ML estimates for materials that may not exist (not calculations).

Crystal & Symmetry & Method & Mean imaginary part of the interband dielectric function from 800 to 2500 nm \\
\hline
Ta$_{3}$NiPt$_{2}$N & Fd-3m, No. 227 & ML-r²SCAN & 49 \\
Hf$_{5}$NiSn$_{2}$GeAs$_{7}$ & P6$_{3}$/mcm, No. 193 & ML-r²SCAN & 36 \\
Mn$_{4}$Pd$_{10}$Pt$_{5}$ & I-43m, No. 217 & ML-r²SCAN & 54 \\
CsY2Si2Bi10Te5 & C2/m & ML-r²SCAN & 11 \\
NbMnNi$_{4}$ & C2/m, No. 12 & ML-r²SCAN & 40 \\
ZrV2Se & P42/mmc & ML-r²SCAN & 51 \\
ordered Sr$_{0.5}$Ca$_{0.5}$Zn$_{2}$GeAu$_{4}$ & Cm, No. 8 & ML-r²SCAN & 49 \\
Cu$_{5}$BaIn$_{6}$ & Cmmm, No. 65 & ML-r²SCAN & 49 \\
GaFeNi$_{9}$Ge$_{5}$ & Pmm2, No. 25 & ML-r²SCAN & 43 \\
Sc6PtGe2 & P-62m & ML-r²SCAN & 29 \\
Mg$_{3}$Ta$_{5}$Ag$_{15}$PdRu$_{6}$ & C2/m, No. 12 & ML-r²SCAN & 44 \\
InGa$_{2}$Sn & P4/mmm, No. 123 & ML-r²SCAN & 64 \\